Estimates for ideal, clean interfaces

Q: What does surrogate r²SCAN+rVV10 give for P6₃22 Ni₃N (11-21) deposited on I4/mmm TaNi₂ (001)?
A: The interfacial work of separation is 4.2 J m-2.

Task: estimate the surrogate r²SCAN+rVV10 result for I4₁/amd Sn (110) deposited on Pm-3m VTc (110).
Answer: interfacial work of separation 3.2 J m-2

Task: estimate the surrogate r²SCAN+rVV10 result for P-6m2 WC (10-10) deposited on Pnma HfSi (001).
Answer: interfacial work of separation 3.3 J m-2

Q: What does surrogate r²SCAN+rVV10 give for P63/mmc Be(0001) on P63/mmc MoSe2(0001) (remark: this method failed a lab check: work of separation)?
A: The interfacial work of separation is 0.4 J m-2.

Q: What does surrogate r²SCAN+rVV10 give for P-3m1 HfSe2(0001) on R-3m CdCl2(0001)?
A: The interfacial work of separation is 0.2 J m-2.

Q: What does surrogate r²SCAN+rVV10 give for R-3m PtCoO₂ (0001) deposited on I4/mmm Pt₂Si (100)?
A: The interfacial work of separation is 4.7 J m-2.

Q: What does surrogate r²SCAN+rVV10 give for P6₃/mmc Zn (10-10) deposited on Fd-3m YIr₂ (110)?
A: The interfacial work of separation is 3.4 J m-2.

Task: estimate the surrogate r²SCAN+rVV10 result for Pm-3m TbMg(100) on C2/m CuAl(001).
Answer: interfacial work of separation 3 J m-2

Q: What does surrogate r²SCAN+rVV10 give for P6₃/mmc Be (0001) deposited on R-3m Ba₂NF (01-12) (remark: this method failed a lab check: work of separation)?
A: The interfacial work of separation is 0.8 J m-2.

Q: What does surrogate r²SCAN+rVV10 give for the anti-CdI2-structured Ta₂C (0001)–Ti (0001) interface (remark: this method has passed no lab check, and failed one on pairs that react)?
A: The interfacial work of separation is 5.1 J m-2.

Q: What does surrogate r²SCAN+rVV10 give for Pa-3 ZnSe₂ (100) deposited on Pa-3 RuTe₂ (100)?
A: The interfacial work of separation is 1 J m-2.

Q: What does surrogate r²SCAN+rVV10 give for I41/amd MoB(001) on Pm-3m TiRu(111)?
A: The interfacial work of separation is 4.5 J m-2.

Task: estimate the surrogate r²SCAN+rVV10 result for P6/mmm HfB₂ (0001) deposited on F-43m AlP (110) (remark: this method failed a lab check: work of separation).
Answer: interfacial work of separation 3.1 J m-2

Task: estimate the surrogate r²SCAN+rVV10 result for P-31c Ti₆O (0001) deposited on P6/mmm MgB₂ (0001).
Answer: interfacial work of separation 8.4 J m-2

Task: estimate the surrogate r²SCAN+rVV10 result for Pm-3m TbHg(111) on Pm-3m PdCu3(110).
Answer: interfacial work of separation 3.1 J m-2

Q: What does surrogate r²SCAN+rVV10 give for Pm-3m LuMg (111) deposited on P6₃/mmc Os (0001)?
A: The interfacial work of separation is 3.6 J m-2.